Machine-learning estimates, not calculations

- tetragonal WO3(001) deposited on cubic ZrCoBi(100): ML-r2SCAN+rVV10 work of separation per unit area 1.5 J/m2
- Pt(111) on BeO(11−20) (wurtzite structure): ML-r2SCAN+rVV10 (remark: this method failed a lab check: a work of adhesion's change between two substrates) interface separation energy 0.9 J/m2
- tetragonal Bi2O2Se(112) deposited on orthorhombic AlInN2(010) [wurtzite (10-10)]: ML-r2SCAN+rVV10 work of separation per unit area 1.8 J/m2
- C2/m Ni3Sn4(100) on Pm-3m ZrRh3(100): ML-r2SCAN+rVV10 work of separation per unit area 3.7 J/m2
- cubic PdAs2(111) deposited on tetragonal In(101): ML-r2SCAN+rVV10 work of separation per unit area 1.7 J/m2
- Fm-3m YP(100) on Cmcm ZrGe2(010): ML-r2SCAN+rVV10 work of separation per unit area 1.6 J/m2
- HfO2(111) (baddeleyite type) covered by Ta(110): ML-r2SCAN+rVV10 (remark: this method failed a lab check: a work of adhesion's change between two substrates) interface separation energy 2.3 J/m2
- Co(0001) on GeO2(0001) (quartz structure): ML-r2SCAN+rVV10 (remark: this method failed a lab check: a work of adhesion's change between two substrates) interface separation energy 0.3 J/m2
- Ir(001) on Li2O(111) (antifluorite structure): ML-r2SCAN+rVV10 (remark: this method failed a lab check: a work of adhesion's change between two substrates) interface separation energy 1.1 J/m2
- cubic Ti3AlC(111) deposited on rhombohedral Ga2O3(0001): ML-r2SCAN+rVV10 (remark: this method failed a lab check: work of separation) work of separation per unit area 2.6 J/m2
- hexagonal Ti3SiC2(0001) deposited on tetragonal BaMoO4(101): ML-r2SCAN+rVV10 (remark: this method failed a lab check: work of separation) work of separation per unit area 2 J/m2
- monoclinic Bi2O3(10-1) deposited on cubic Si(110): ML-r2SCAN+rVV10 work of separation per unit area 0.9 J/m2
- B-terminated CuAl2-structured W2B(001) covered by Ru(0001): ML-r2SCAN+rVV10 (remark: this method has passed no lab check, and failed one on pairs that react) interface separation energy 5 J/m2
- cubic Xe(110) deposited on trigonal Li2CeP2(10-11): ML-r2SCAN+rVV10 work of separation per unit area 0.2 J/m2
- Pnma LaYO3(100) on F-43m ZnTe(110): ML-r2SCAN+rVV10 work of separation per unit area 1.2 J/m2
- tetragonal FePt(001) deposited on orthorhombic CrB4(001): ML-r2SCAN+rVV10 work of separation per unit area 4.6 J/m2
- rhombohedral BaTiF6(10-10) deposited on tetragonal Zr3GeO8(001): ML-r2SCAN+rVV10 work of separation per unit area 0.9 J/m2
- hexagonal Sr(10-10) deposited on orthorhombic Cu3Ge(001): ML-r2SCAN+rVV10 work of separation per unit area 1.8 J/m2
- Al(111) on In2O3(110) (bixbyite structure): ML-r2SCAN+rVV10 (remark: this method failed a lab check: a work of adhesion's change between two substrates) interface separation energy 2 J/m2
- cubic Y2C3(100) deposited on cubic SrZrO3(100): ML-r2SCAN+rVV10 (remark: this method failed a lab check: work of separation) work of separation per unit area 1.8 J/m2
- hexagonal CuS(0001) deposited on tetragonal TiGa3(101): ML-r2SCAN+rVV10 work of separation per unit area 1.9 J/m2
- P63/mmc NiAs(10-11) on R-3m MoB2(01-12): ML-r2SCAN+rVV10 work of separation per unit area 3.3 J/m2
- I41/amd Sn(100) on Fd-3m ZnAl2O4(111): ML-r2SCAN+rVV10 (remark: this method failed a lab check: work of separation) work of separation per unit area 2 J/m2
- tetragonal FePt(001) deposited on rhombohedral MgB9N(10-11): ML-r2SCAN+rVV10 (remark: this method failed a lab check: work of separation) work of separation per unit area 3.9 J/m2